Estimates, from a fitted model

# ML-estimated bulk modulus [GPa]; ML-estimated formation enthalpy [eV/atom]
Be1.8Cd0.2SiO4 | 186 -3.03
KH3(RhO3)2 | 55 -1.10
Pd3C0.9N0.1 | 173 0.05
Ti3AlSn2 | 113 -0.48
SrPtF6 (R-3) | 18.1 -2.53
NiO2 | 75 -0.77
MnCo2Sn0.3Sb0.7 | 160 -0.19
Sn0.96V0.04O2 | 211 -2.00
GdF2 (I4/mmm) | 82 -3.83
Sr4EuB3O10 | 89 -3.21
Ti3Si0.43Ge0.57C2 | 173 -0.90
MnCoRuSe | 143 -0.28
Ta0.05W0.95Ge | 227 -0.03
Sr2MgC2O7 | 77 -2.64
Y10Ir0.7Cd3.3 | 54 -0.32
Eu3Ge2Cl17 | 17.6 -1.76
Re6Mo3As20 | 167 -0.20
Bi3H3P3BrO13 | 56 -1.78
sodium lanthanum oxide | 78 -2.96
As0.04P0.96 | 24.1 -0.02
BaReF9 | 24.7 -2.72
Cr1.2Sr2.7Rh0.05Ir0.95O7.35 | 158 -2.38
K0.6Sr0.4Fe2As2 | 55 -0.46
LiGa0.995Cr0.005SiO4 | 81 -2.73
CaAgAsO4 | 81 -1.90
CsAlSi | 26.9 -0.20
HV | 163 -0.20
AgScS2 | 69 -1.43
TaNbPtAu | 227 -0.44
Ba2SmAsO6 | 138 -2.97
Tm4SiIr4Se16 | 69 -1.02
Fe2.63In0.162Sc0.018O4 | 196 -1.72